Surrogate-model predictions

estimated r2SCAN+rVV10 gives Pm-3m HoTl (110)/Fm-3m cobalt disilicide (111) a work of interfacial separation of 2.56 J m-2. estimated r2SCAN+rVV10 gives Pnma SrNbO3 (010)/P4/mmm TiAlN2 (001) [rock salt (100)] a work of interfacial separation of 3.97 J m-2. estimated r2SCAN+rVV10 predicts that Pbcn divanadium carbide (010)/P6/mmm niobium diboride (10-11) has a work of interfacial separation of 4 J m-2. estimated r2SCAN+rVV10 predicts that F-43m InP(111)B on F-43m AlAs(111)B has a work of interfacial separation of 1.67 J m-2. estimated r2SCAN+rVV10 gives the CuPd (110)–orthorhombic perovskite-structured calcium titanate (001) interface (remark: this method failed a lab check: a work of adhesion's change between two substrates) a work of separation (WoS) of 1.17 J m-2. estimated r2SCAN+rVV10 gives Fm-3m zirconium nitride (100)/P-3m1 lanthanum oxide (0001) (remark: this method failed a lab check: work of separation) a work of interfacial separation of 1.64 J m-2. estimated r2SCAN+rVV10 predicts that C2/m tantalum ditelluride (20-1)/P63/mmc tungsten diselenide (0001) (remark: this method failed a lab check: work of separation) has a work of interfacial separation of 0.29 J m-2. estimated r2SCAN+rVV10 gives R-3m LaCuO2 (01-12)/Fm-3m sodium iodide (100) a work of interfacial separation of 0.43 J m-2. estimated r2SCAN+rVV10 predicts that R-3m As(0001) on Cmcm YGe3(010) has a work of interfacial separation of 1.56 J m-2. estimated r2SCAN+rVV10 predicts that Pnnm platinum digermanide (010)/I4/mmm Y2BiO2 (103) has a work of interfacial separation of 1.17 J m-2. estimated r2SCAN+rVV10 predicts that Pm-3m ruthenium aluminide (111)/Fm-3m holmium monotelluride (100) has a work of interfacial separation of 2.69 J m-2. estimated r2SCAN+rVV10 gives the strontium (111)–hafnium oxide (001) (tetragonal zirconia type) interface (remark: this method failed a lab check: a work of adhesion's change between two substrates) a work of separation (WoS) of 1.27 J m-2. estimated r2SCAN+rVV10 gives Pa-3 ruthenium disulfide (100)/Fm-3m cesium tellurium bromide (100) a work of interfacial separation of 0.31 J m-2. estimated r2SCAN+rVV10 gives P63/mmc molybdenum disulfide (0001)/Fd-3m magnesium aluminate (111) a work of interfacial separation of 0.78 J m-2. estimated r2SCAN+rVV10 gives Fm-3m nickel (100)/Pnma cobalt monoboride (001) a work of interfacial separation of 4.53 J m-2. estimated r2SCAN+rVV10 gives the tin (100)–silicon carbide (10−10) (4H type) interface (remark: this method failed its lab check) a work of separation (WoS) of 2.17 J m-2.